About these data: all values are estimated by a machine-learned model of the named method and are neither calculated nor measured. Some random noise has been added.

The predicted impurity-modified work of separation for In(101) on MoB2(10-14) (rhombohedral MoB2 structure) with S impurities at 4.3e14 cm⁻² between them (remark: not checked against measurements), using estimated r2SCAN, is 0.6 J m-2.
Based on estimated r2SCAN+rVV10, the relaxed film-substrate work of separation for the Tl(0001)/Ti-terminated Ti2AlC(0001) (211 MAX structure) junction incorporating Al at an areal density of 11.0 nm^-2 (remark: this method has passed no lab check, and failed one on pairs that react) is estimated at 1.4 J m-2.
Density functional theory with estimated r2SCAN puts the relaxed film-substrate work of separation for a layer of Sb(0001) on a substrate of Ta2O5(100) (B-type pentoxide structure) with C at a dose of 3.7e14 cm^-2 sandwiched between them (remark: not checked against measurements) at about 0.1 J m-2.
If you need the relaxed work of adhesion for an overlayer of Al(111) on TaB(101) (CrB structure) with 1/2 ML of F at the buried interface (remark: not checked against measurements), estimated r2SCAN gives 2.2 J m-2.
For reference, the estimated r2SCAN relaxed adhesion energy (work per area to split the interface, minimized over which surface keeps the impurity) for W(110) on MgO(001) (rock salt structure) with C at 1/4 monolayer coverage between them (remark: not checked against measurements) is about 0.3 J m-2.
The film-substrate work of separation (including relaxation, with the impurity remaining on the surface where it is more stable) that estimated r2SCAN+rVV10 assigns to Ru(0001) bonded to YVO4(110) (zircon structure) with S at a coverage of 0.81 ML in between (remark: this method failed a lab check: a work of adhesion's change between two substrates) is 0.5 J m-2.
Using estimated r2SCAN+rVV10, we find that the relaxed work of adhesion for Pd(001) on Y2SiO5(-111) (X2 oxyorthosilicate structure) with 2.6 Cr atoms per square nanometre where the two meet (remark: this method failed a lab check: a work of adhesion's change between two substrates) is 1.32 J m-2.
The value we adopt for the estimated r2SCAN relaxed work of adhesion of a film of Sb(0001) on Sc2O3(110) (bixbyite structure) with C at a coverage of 1.25 ML at the interface (remark: not checked against measurements) is 0.0 J m-2.
